Surrogate-model predictions

crystal & space group & system & theory & result \\
\hline
SiC & P63mc & diffusing Mn interstitials [+2], 4H & surrogate r2SCAN & kinetic barrier to long-range diffusion 2.89 eV \\
monoclinic HfO2 & - & 1NN complex of Ta substituting for Hf with the Cu_i defect & ML-estimated HSE06 & binding energy (positive if they attract) (Ta_Hf(0) + Cu_i(+1) → Ta_Hf–Cu_i(+1)) 0.34 eV \\